Rough figures, taken from calculations and perturbed at random.

For interfacial N-site O in the Al0.25Ga0.75N/GaN(0001) heterostructure (2.85×10¹⁴ per cm²), approximate DFT-r2SCAN gives the energy change on moving the impurity from the interior of GaN to the interior of Al0.25Ga0.75N as 0.01 eV.
We consider Ca on Ga's site next to P on N's site in wurtzite GaN (P63mc) (remark: Ca_Ga–P_N can rearrange into a lower defect), for which the approximate DFT-r2SCAN minimum energy found with respect to the nearest pair for charge -1 and defect–defect distance 3.74 Å is about -0.72 eV.
Approximate DFT-HSE06 trap depth E_c − E_t (3+/2+) for Hf on the In site adjacent to W on the In site in monoclinic InGaZnO4 (IGZO) (P2/m, an ordered alloy): 0.15 eV.
Density functional theory with approximate DFT-r2SCAN puts the upper limit of the migration energy for three-dimensional diffusion for interstitial Na diffusion in rutile tin dioxide (1+ charge state) at about 2.37 eV.
For the segregation energy normalized by the number of defects of the S–O co-doped Σ13(510) boundary of molybdenum (S in interstice 1, O in interstice 2), approximate LDA (VASP, on a learned potential's structure, mesh ang: 32) yields about -2.4 eV.
For GaSe/GaTe bilayer, approximate r²SCAN+rVV10 with HSE06 band edges gives the E_c(top layer) - E_c(bottom layer) as about 0.44 eV.
With approximate DFT-HSE06, the E_bind for neutral defects (energy released on pairing) for N on the O site adjacent to Y on the La site in A-type lanthana is about -0.08 eV.
